Ca₀.₅Pb₀.₅SnO₃/CaHf₀.₇₅Ti₀.₂₅O₃ heterojunction, (001) orientation, at the in-plane lattice constant of LaInO₃
functional: an ML model of a dielectric-dependent hybrid + spin-orbit coupling
remark: this method failed a lab check
hole barrier from the first layer into the second: 0.8 eV

SrSn0.25Ti0.75O3/KTaO3 on PbHfO3(001)
functional: an ML model of a dielectric-dependent hybrid + spin-orbit coupling
remark: this method failed a lab check
hole barrier from the first layer into the second: 0.1 eV

BaTi₀.₇₅Ge₀.₂₅O₃/lead titanate heterojunction, (001) orientation, at the in-plane lattice constant of CaTiO₃
functional: an ML model of a dielectric-dependent hybrid + spin-orbit coupling
remark: this method failed a lab check
hole barrier from the first layer into the second: -1.2 eV

Ba₀.₅Sr₀.₅HfO₃/SrZr₀.₅Ti₀.₅O₃ heterojunction, (001) orientation, at the in-plane lattice constant of BiScO₃
functional: an ML model of a dielectric-dependent hybrid + spin-orbit coupling
remark: this method failed a lab check
hole barrier from the first layer into the second: -0.3 eV

Sr₀.₅Pb₀.₅Hf₀.₅Ti₀.₅O₃/potassium niobate heterojunction, (001) orientation, at the in-plane lattice constant of K₀.₅Ag₀.₅TaO₃
functional: an ML model of a dielectric-dependent hybrid + spin-orbit coupling
remark: this method failed a lab check
hole barrier from the first layer into the second: 0.9 eV

β-Al₀.₇₅Ga₁.₂₅O₃/β-AlGaO₃ heterojunction, (010) orientation, at the in-plane lattice constant of β-Ga₂O₃
functional: an ML model of a dielectric-dependent hybrid + spin-orbit coupling
remark: this method failed a lab check
hole barrier from the first layer into the second: 0.0 eV

YInO3/PbHf0.25Ti0.75O3 on Ba0.5Pb0.5Zr0.5Ti0.5O3(001)
functional: an ML model of a dielectric-dependent hybrid + spin-orbit coupling
remark: this method failed a lab check
hole barrier from the first layer into the second: -0.8 eV

NaTa0.75Nb0.25O3/LaScO3 on BiScO3(001)
functional: an ML model of a dielectric-dependent hybrid + spin-orbit coupling
remark: this method failed a lab check
hole barrier from the first layer into the second: 0.1 eV

Y₀.₅Bi₀.₅ScO₃/sodium antimonate heterojunction, (001) orientation, at the in-plane lattice constant of Ba₀.₅Sr₀.₅Hf₀.₇₅Ti₀.₂₅O₃
functional: an ML model of a dielectric-dependent hybrid + spin-orbit coupling
remark: this method failed a lab check
hole barrier from the first layer into the second: 1.2 eV

β-AlGaO3/β-Al0.75Ga1.25O3 on β-Al2S3(−201)
functional: an ML model of a dielectric-dependent hybrid + spin-orbit coupling
remark: this method failed a lab check
hole barrier from the first layer into the second: -0.1 eV

SrSn₀.₅Ti₀.₅O₃/lanthanum scandate heterojunction, (001) orientation, at the in-plane lattice constant of PrScO₃
functional: an ML model of a dielectric-dependent hybrid + spin-orbit coupling
remark: this method failed a lab check
hole barrier from the first layer into the second: -0.2 eV

β-Al₀.₇₅In₀.₂₅GaO₃/β-Al₁.₂₅In₀.₅Ga₀.₂₅O₃ heterojunction, (010) orientation, at the in-plane lattice constant of β-In₀.₂₅Ga₁.₇₅O₃
functional: an ML model of a dielectric-dependent hybrid + spin-orbit coupling
remark: this method failed a lab check
hole barrier from the first layer into the second: 0.2 eV

β-In₀.₅Ga₁.₅O₃/β-Al₀.₇₅Ga₁.₂₅O₃ heterojunction, (010) orientation, at the in-plane lattice constant of β-Al₀.₅Ga₁.₅O₃
functional: an ML model of a dielectric-dependent hybrid + spin-orbit coupling
remark: this method failed a lab check
hole barrier from the first layer into the second: 0.1 eV

NaSbO3/Ba0.5Pb0.5SnO3 on SrTiO3(001)
functional: an ML model of a dielectric-dependent hybrid + spin-orbit coupling
remark: this method failed a lab check
hole barrier from the first layer into the second: -1.1 eV

β-Al1.25In0.25Ga0.5O3/β-Al0.5Ga1.5O3 on β-Al0.5Ga1.5O3(−201)
functional: an ML model of a dielectric-dependent hybrid + spin-orbit coupling
remark: this method failed a lab check
hole barrier from the first layer into the second: 0.0 eV

PbZr0.25Ge0.75O3/CaZrO3 on AgNbO3(001)
functional: an ML model of a dielectric-dependent hybrid + spin-orbit coupling
remark: this method failed a lab check
hole barrier from the first layer into the second: 1.1 eV

yttrium scandate/KTa₀.₂₅Nb₀.₇₅O₃ heterojunction, (001) orientation, at the in-plane lattice constant of CaHf₀.₇₅Ti₀.₂₅O₃
functional: an ML model of a dielectric-dependent hybrid + spin-orbit coupling
remark: this method failed a lab check
hole barrier from the first layer into the second: -0.1 eV

KSbO3/SrZr0.5Hf0.5O3 on KTa0.25Nb0.75O3(001)
functional: an ML model of a dielectric-dependent hybrid + spin-orbit coupling
remark: this method failed a lab check
hole barrier from the first layer into the second: -0.1 eV

SrZr0.25Sn0.75O3/KTa0.25Sb0.75O3 on BiScO3(001)
functional: an ML model of a dielectric-dependent hybrid + spin-orbit coupling
remark: this method failed a lab check
hole barrier from the first layer into the second: -0.2 eV

LaGa₀.₂₅Y₀.₇₅O₃/AgNb₀.₇₅Sb₀.₂₅O₃ heterojunction, (001) orientation, at the in-plane lattice constant of LaScO₃
functional: an ML model of a dielectric-dependent hybrid + spin-orbit coupling
remark: this method failed a lab check
hole barrier from the first layer into the second: -0.6 eV

PbZr₀.₂₅Sn₀.₇₅O₃/lead metastannate heterojunction, (001) orientation, at the in-plane lattice constant of PbSnO₃
functional: an ML model of a dielectric-dependent hybrid + spin-orbit coupling
remark: this method failed a lab check
hole barrier from the first layer into the second: 0.0 eV

SrSn0.25Ti0.75O3/SrTiO3 on KTa0.5Nb0.5O3(001)
functional: an ML model of a dielectric-dependent hybrid + spin-orbit coupling
remark: this method failed a lab check
hole barrier from the first layer into the second: -0.3 eV

KTa₀.₂₅Nb₀.₇₅O₃/Sr₀.₅Pb₀.₅Sn₀.₂₅Ti₀.₇₅O₃ heterojunction, (001) orientation, at the in-plane lattice constant of BaSnO₃
functional: an ML model of a dielectric-dependent hybrid + spin-orbit coupling
remark: this method failed a lab check
hole barrier from the first layer into the second: -0.4 eV

sodium tantalate/NaTa₀.₅Sb₀.₅O₃ heterojunction, (001) orientation, at the in-plane lattice constant of CaZr₀.₅Ge₀.₅O₃
functional: an ML model of a dielectric-dependent hybrid + spin-orbit coupling
remark: this method failed a lab check
hole barrier from the first layer into the second: 0.4 eV

strontium titanate/K₀.₅Na₀.₅NbO₃ heterojunction, (001) orientation, at the in-plane lattice constant of PbZr₀.₅Sn₀.₅O₃
functional: an ML model of a dielectric-dependent hybrid + spin-orbit coupling
remark: this method failed a lab check
hole barrier from the first layer into the second: 0.2 eV

strontium stannate/Y₀.₅Bi₀.₅Al₀.₂₅Sc₀.₇₅O₃ heterojunction, (001) orientation, at the in-plane lattice constant of BaTiO₃
functional: an ML model of a dielectric-dependent hybrid + spin-orbit coupling
remark: this method failed a lab check
hole barrier from the first layer into the second: -1.7 eV

potassium tantalate/lanthanum indate heterojunction, (001) orientation, at the in-plane lattice constant of PbZrO₃
functional: an ML model of a dielectric-dependent hybrid + spin-orbit coupling
remark: this method failed a lab check
hole barrier from the first layer into the second: 0.1 eV

Ba₀.₅Pb₀.₅Hf₀.₂₅Sn₀.₇₅O₃/silver niobate heterojunction, (001) orientation, at the in-plane lattice constant of SrTiO₃
functional: an ML model of a dielectric-dependent hybrid + spin-orbit coupling
remark: this method failed a lab check
hole barrier from the first layer into the second: -0.5 eV

β-Al₁.₅In₀.₅O₃/β-In₀.₅Ga₁.₅O₃ heterojunction, (2̄01) orientation, at the in-plane lattice constant of β-Al₀.₅In₀.₂₅Ga₁.₂₅O₃
functional: an ML model of a dielectric-dependent hybrid + spin-orbit coupling
remark: this method failed a lab check
hole barrier from the first layer into the second: -0.4 eV

β-Al₀.₅In₀.₂₅Ga₁.₂₅O₃/β-Al₀.₇₅Ga₁.₂₅O₃ heterojunction, (2̄01) orientation, at the in-plane lattice constant of β-Al₀.₇₅Ga₁.₂₅O₃
functional: an ML model of a dielectric-dependent hybrid + spin-orbit coupling
remark: this method failed a lab check
hole barrier from the first layer into the second: 0.3 eV

β-Ga₂O₃/β-AlIn₀.₂₅Ga₀.₇₅O₃ heterojunction, (2̄01) orientation, at the in-plane lattice constant of β-Al₁.₂₅In₀.₅Ga₀.₂₅O₃
functional: an ML model of a dielectric-dependent hybrid + spin-orbit coupling
remark: this method failed a lab check
hole barrier from the first layer into the second: 0.1 eV

β-Al₁.₅In₀.₂₅Ga₀.₂₅O₃/β-Al₀.₇₅In₀.₂₅GaO₃ heterojunction, (2̄01) orientation, at the in-plane lattice constant of β-Al₀.₇₅Ga₁.₂₅O₃
functional: an ML model of a dielectric-dependent hybrid + spin-orbit coupling
remark: this method failed a lab check
hole barrier from the first layer into the second: -0.2 eV